* Tc₂ZrC₂OF (R3m, no. 160): ML-r²SCAN estimated band-gap energy 0.00 eV
* non-crystalline As₀.₅Ag₀.₄₇Sn₀.₀₃: ML-r2SCAN+rVV10 (remark: a learned potential made the glass) elastic modulus 45.3 GPa
* C₁₅H₁₂S₄ (P2₁2₁2, no. 18), for T = 300 K: ML-r²SCAN isotopically pure κph 1.35 W/m·K
* Ca₅V₃O₁₂Cl (P6₃/m, no. 176): an ML model of an optimally tuned hybrid with spin-orbit coupling estimated band-gap energy 6.53 eV